{"formula": "scandium telluride (Sc5Te6)", "sg": "R-3m, No. 166", "case": "(0001) slab", "xc": "ML-r2SCAN meta-GGA", "adsorption energy of H by r2SCAN [eV]": -0.06}
{"formula": "HfMg4CrSi4", "sg": "P4/m", "case": "(121) surface", "xc": "an ML model of the study of adsorption in HSE06 (starting from r2SCAN's structures)", "adsorption energy of H by HSE06 [eV]": -0.62}
{"formula": "TaNb4C5", "sg": "Immm", "case": "(105) surface", "xc": "ML-r2SCAN meta-GGA", "adsorption energy of H by r2SCAN [eV]": 0.09}
{"formula": "cobalt aluminum boride (Co2AlB2)", "sg": "P4/mbm, No. 127", "case": "(001) slab", "xc": "ML-r2SCAN meta-GGA", "adsorption energy of COOH by r2SCAN [eV]": -1.81}
{"formula": "CuCo5Te8", "sg": "F-43m", "case": "(110) surface", "xc": "ML-r2SCAN meta-GGA", "adsorption energy of CO by r2SCAN [eV]": -1.53}
{"formula": "Ni-Ga compound Ni2Ga3", "sg": "P63/mmc, No. 194", "case": "(10-10) slab", "xc": "ML-r2SCAN meta-GGA", "adsorption energy of CO by r2SCAN [eV]": -1.27}
{"formula": "KAlV3Pd3", "sg": "Fdd2", "case": "(010) surface", "xc": "ML-RPBE", "adsorption energy of COOH by RPBE [eV]": -0.78}
{"formula": "strontia (SrO)", "sg": "Pnma, No. 62", "case": "(100) slab", "xc": "ML-RPBE", "adsorption energy of CO by RPBE [eV]": -0.53}
{"formula": "C-type cerium sesquioxide(211) surface", "xc": "an ML model of the study of adsorption in HSE06 (starting from r2SCAN's structures)", "adsorption energy of OH by HSE06 [eV]": -1.37}
{"formula": "strontium gadolinium carbide (Sr3GdC8)", "sg": "P4/mmm, No. 123", "case": "(110) slab", "xc": "ML-RPBE", "adsorption energy of H by RPBE [eV]": -0.02}
{"formula": "magnesium beryllium aluminum phosphide (MgBe2AlP3)", "sg": "P63mc, No. 186", "case": "(10-13) slab", "xc": "an ML model of the study of adsorption in HSE06+D4 (starting from r2SCAN's structures)", "adsorption energy of OH by HSE06+D4 [eV]": -0.82}
{"formula": "Ce-Ni-Mn compound CeNiMn", "sg": "P-62m, No. 189", "case": "(11-21) slab", "xc": "ML-r2SCAN meta-GGA", "adsorption energy of H by r2SCAN [eV]": -0.84}
{"formula": "Mn-Fe-Ru-Pd compound Mn2FeRu4Pd", "sg": "P4/mmm, No. 123", "case": "(100) slab", "xc": "ML-RPBE", "adsorption energy of CH3 by RPBE [eV]": 0.50}
{"formula": "Ag14Sn2Te9", "sg": "P-1", "case": "(010) surface", "xc": "ML-RPBE", "adsorption energy of C by RPBE [eV]": 4.71}
{"formula": "Rb6TcF12", "sg": "R-3", "case": "(01-15) surface", "xc": "an ML model of the study of adsorption in HSE06+D4 (starting from r2SCAN's structures)", "adsorption energy of CO by HSE06+D4 [eV]": -0.58}
{"formula": "La2Sc14Fe3Bi7B19(10-11) surface", "sg": "P63/mmc, No. 194", "xc": "ML-r2SCAN meta-GGA", "adsorption energy of F by r2SCAN [eV]": -2.73}
{"formula": "Hf-Mo-In compound Hf2MoIn", "sg": "P4/mmm, No. 123", "case": "(001) slab", "xc": "an ML model of the study of adsorption in HSE06+D4 (starting from r2SCAN's structures)", "adsorption energy of O by HSE06+D4 [eV]": -2.91}
{"formula": "Sr-Pt-In compound Sr2Pt12In7", "sg": "P-6, No. 174", "case": "(12-31) slab", "xc": "ML-r2SCAN meta-GGA", "adsorption energy of S by r2SCAN [eV]": -1.73}
{"formula": "LiV6Ag7", "sg": "C2/m", "case": "(001) surface", "xc": "an ML model of the study of adsorption in HSE06 (starting from r2SCAN's structures)", "adsorption energy of O by HSE06 [eV]": 1.76}
{"formula": "CrCoN", "sg": "Pnma", "case": "(210) surface", "xc": "an ML model of the study of adsorption in HSE06 (starting from r2SCAN's structures)", "adsorption energy of H by HSE06 [eV]": -0.74}
{"formula": "CuSn2TeS3(10-11) surface", "sg": "R-3m, No. 166", "xc": "an ML model of the study of adsorption in HSE06 (starting from r2SCAN+rVV10's structures)", "adsorption energy of C by HSE06 [eV]": 4.20}
{"formula": "Ca2InSn", "sg": "Fm-3m", "case": "(110) surface", "xc": "ML-RPBE", "adsorption energy of H by RPBE [eV]": -0.20}
{"formula": "LaRhPdGe2", "sg": "P4/nmm", "case": "(102) surface", "xc": "ML-RPBE", "adsorption energy of S by RPBE [eV]": -1.56}
{"formula": "Yb-In-Al compound YbIn4Al2", "sg": "I4/mmm, No. 139", "case": "(110) slab", "xc": "ML-RPBE", "adsorption energy of H by RPBE [eV]": -0.01}
{"formula": "NiS", "sg": "R-3m", "case": "(0001) surface", "xc": "ML-RPBE", "adsorption energy of CH3 by RPBE [eV]": 0.96}
{"formula": "CdGe3O6(021) surface", "sg": "Cmmm, No. 65", "xc": "an ML model of the study of adsorption in HSE06+D4 (starting from r2SCAN's structures)", "adsorption energy of H2O by HSE06+D4 [eV]": -0.79}
{"formula": "Sc4Pd5In", "sg": "P4/mmm", "case": "(112) surface", "xc": "ML-r2SCAN meta-GGA", "adsorption energy of S by r2SCAN [eV]": -2.75}
{"formula": "Al-Tl compound Al19Tl5", "sg": "Pmmm, No. 47", "case": "(312) slab", "xc": "ML-RPBE", "adsorption energy of H by RPBE [eV]": 0.04}
{"formula": "Zr4BN3(01-18) surface", "sg": "R-3m, No. 166", "xc": "an ML model of the study of adsorption in HSE06+D4 (starting from r2SCAN's structures)", "adsorption energy of H2O by HSE06+D4 [eV]": -0.77}
{"formula": "Sc-Mg-Hf compound Sc2MgHf", "sg": "Pmm2, No. 25", "case": "(110) slab", "xc": "ML-BEEF-vdW, on RPBE's structures", "adsorption energy of CO by BEEF-vdW [eV]": -3.00}
{"formula": "Sc2PbO", "sg": "P63/mmc", "case": "(11-22) surface", "xc": "ML-RPBE", "adsorption energy of N by RPBE [eV]": -1.25}
{"formula": "Mo-Rh-Pt compound MoRh2Pt", "sg": "Ama2, No. 40", "case": "(111) slab", "xc": "ML-RPBE", "adsorption energy of N by RPBE [eV]": -0.54}